# A fitted model's guesses (not simulated directly)

ML-DFT (r2SCAN) run on monoclinic Sb2Cr3O12 [P21/c] finished: modulus of rigidity = 29.9 GPa
ML-HSE06 with spin–orbit coupling run on Ga0.1875Al0.8125P/Ga0.8125In0.1875As grown on GaAs(110) (remark: this method failed a lab check) finished: valence band step from the second layer to the first layer = -0.92 eV
ML-DFT (r2SCAN) run on monoclinic Sr3Be3Sb2AsH3(10-2) slab [P21/c] finished: E_vac − E_VBM = 3.86 eV
ML-r2SCAN+U run on BaCrCl4 [C2/m] (remark: without LO-TO splitting) finished: highest-frequency Γ mode without LO–TO splitting = 299 cm^-1